Estimates, from a fitted model

ML-estimated energy gap [eV]
K₀.₉Na₀.₁ClO₃ = 7.90
H2 O2 Sr1 = 6.17
Cs2 In12 S19 = 2.16
Cd₀.₆Sr₀.₄Se = 2.24
Br1 Cd1 O2 Y1 = 3.88
Al6 Ba3 Mn2 S16 = 3.25
Ag1 Cr1 Hf1 S4 = 1.31
BeFe₁.₉₇Cr₀.₀₃O₄ = 1.91
Cd₀.₉₆Hg₀.₀₄Se = 1.54
Cd3 Na2 S12 Se4 = 2.28
CsZn₀.₆W₁.₄O₆ = 4.12
B5 Mg2 O11 Tb1 = 7.12
KAg2TeS6 = 2.04
Bi1 Fe2 O5 Rb1 = 1.79
As4 Hg1 Sn2 Zn1 = 0.20
CuGeTe3 = 0.43
Cs2Se0.02Te2.98 = 0.92
KHf₀.₁₈W₁.₈₂O₆ = 3.37
HfTl₄Se₂.₈Te₁.₂ = 1.06
Cd0.07In0.93Te0.09As0.91 = 0.53
Mn1 N2 O2 S2 = 2.72
Bi₀.₁₅Sb₀.₈₅TeRu = 0.33
Li₃SbSe₀.₇₅Te₂.₂₅ = 1.13
Ba2 Be1 O6 W1 [P2₁/c] = 3.59